Ba4Pd3 (C2/m) / ML-r²SCAN / energy of formation -0.5 eV/atom
CaScIrRh (Pm), (001) surface / ML-r²SCAN / work function 2.4 eV
Hg0.0625Cd0.9375S/AlAs on GaAs0.8125P0.1875(001) / ML-HSE06 with spin–orbit coupling (remark: this method failed a lab check) / electron barrier from the first layer into the second 0.9 eV
Hf5Ge3(0001) [P6_3/mcm] on a CdS(0001)A [P6_3mc] substrate / ML-r²SCAN+rVV10 with HSE06 band edges (remark: this method failed a lab check) / electron barrier 0.0 eV
Ba2SrTi2O7 (I4mm) / ML-r²SCAN0 / predicted band gap 4.5 eV
CaCuAs (P63/mmc), at 300 K / ML-r²SCAN / isotopically pure lattice thermal conductivity 5 W/(m K)
Ta3NbRu2 (R3c) / ML-r²SCAN / energy of formation -0.3 eV/atom
amorphous Au61Hf39 oxide / ML-r²SCAN with HSE06's shift (remark: a learned potential made the glass; this method failed a lab check) / predicted Tauc gap 3.4 eV
Bi2Al4O9(100) [Pbam]/KSmS2(10-14) [R-3m] junction / ML-r²SCAN+rVV10 with HSE06 band edges (remark: 4f levels left out) / valence offset (film less substrate) -0.7 eV
Ta2Mn3Si4 (P2_1/c), (100) surface / ML-r²SCAN / adsorption energy of H by r2SCAN -0.5 eV
Ca4LaAsSe4 (I4/m), (001) surface / ML-r²SCAN+rVV10 / ionization energy 4.1 eV
Ni(111) on B-ended ReB2(0001) (rhenium diboride structure) / ML-r²SCAN+rVV10 (remark: this method failed a lab check) / work of separation 3.8 J/m²